Calculated results with some random noise added

## monoclinic ZrO2 (P21/c), Ca on Zr's site next to Cl on O's site
approximate HSE06 hybrid DFT results
remark: the host may rearrange around Ca_Zr–Cl_O(+3); Ca_Zr–Cl_O(+3) may not be converged; the host may rearrange around Ca_Zr(0); the host may rearrange around Cl_O(+3)
binding energy of the complex (positive means attraction) for Ca_Zr⁰ + Cl_O³⁺ ⇌ (Ca_Zr–Cl_O)³⁺: 1.01 eV

## IGZO (P2/m, monoclinic), Mg–Li complex (Mg_Zn–Li_Zn), an ordered alloy
approximate HSE06 hybrid DFT results
binding energy of the complex (positive means attraction) for Li_Zn⁰ + Mg_Zn⁰ ⇌ (Li_Zn–Mg_Zn)⁰: 0.15 eV

## YOF (R-3m), W migration by the interstitial mechanism, rhombohedral, charge +2
approximate r2SCAN meta-GGA results
remark: In r2SCAN the search met a form with two or more host atoms on other elements' sites, 3.1 eV under the path's top
migration energy in the (0 0 1) plane: 4.65 eV

## wurtzite aluminum nitride (P6₃mc, hexagonal), H–Ca complex (Hᵢ–Ca_Al)
approximate HSE06 hybrid DFT results
binding energy of the complex (positive means attraction) for Fermi level in the middle of the gap: 1.77 eV

## monoclinic HfO2 (P21/c), N on O's site next to Sc on Hf's site
approximate HSE06 hybrid DFT results
binding energy of the complex (positive means attraction) for neutral pair from neutral constituents: 1.48 eV

## rock-salt titanium nitride (Fm-3m, cubic), vacancy-mediated Ta diffusion on the Ti sublattice
approximate r2SCAN meta-GGA results
migration barrier in all three dimensions: 5.25 eV

## rhombohedral LAO (R-3c, rhombohedral), vacancy–Sr complex (v_La–Sr_La)
approximate HSE06 hybrid DFT results
remark: Sr_La–v_La(-2) has rearranged away from the named sites; the host may rearrange around Sr_La–v_La(-2)
binding energy of the complex (positive means attraction) for Sr_La⁻ + v_La⁻ ⇌ (Sr_La–v_La)²⁻: -0.07 eV

## zinc-blende ZnSe (F-43m, cubic), migration of the Pt interstitial, neutral charge state
approximate HSE06 hybrid DFT results
migration barrier in all three dimensions: 0.87 eV